| Formula | Symmetry | Method | Result |
|---|---|---|---|
| BaGdSbO | No. 129 | ML-r2SCAN | hole mass 0.35 m_e |
| AgYTe₂(001) (P4̄2₁m)/BaNiF₆(101̄0) (R3̄m) junction | - | ML-r²SCAN+rVV10 with HSE06 band edges | valence offset (film less substrate) 3.53 eV |